Fm-3m NaI(100) on P21/c TaON(100) by ML-r2SCAN+rVV10 with HSE06 band edges => VBO (NaI relative to TaON) 0.80 eV